Q: What does ML-r2SCAN+rVV10 give for a Ga(010)/molybdenum disilicide-type WSi2(110) stack?
A: The interfacial spacing d is 2.18 Å.

Task: estimate the ML-r2SCAN+rVV10 result for a K(110)/matlockite-type LaOBr(001) stack.
Answer: interfacial spacing d 3.12 Å

Q: What does ML-r2SCAN+rVV10 give for a Pt(111)/Nb-terminated 211 MAX-type Nb2AlC(0001) stack?
A: The interfacial spacing d is 2.21 Å.

Task: estimate the ML-r2SCAN+rVV10 result for AgMg(110) on AlF3(01−12) (rhombohedral trifluoride structure).
Answer: interfacial spacing d 1.66 Å

Q: What does ML-r2SCAN+rVV10 give for TiN(001) on HfC(110) (rock salt structure)?
A: The interfacial spacing d is 2.15 Å.

Task: estimate the ML-r2SCAN+rVV10 result for a V(110)/delafossite-type PtCoO2(11−20) stack.
Answer: interfacial spacing d 1.50 Å

Q: What does ML-r2SCAN+rVV10 give for an Ag(001)/Ti-terminated aluminium diboride-type TiB2(0001) stack?
A: The interfacial spacing d is 2.31 Å.

Task: estimate the ML-r2SCAN+rVV10 result for Cd(0001) on GaN(10−10) (wurtzite structure).
Answer: interfacial spacing d 2.42 Å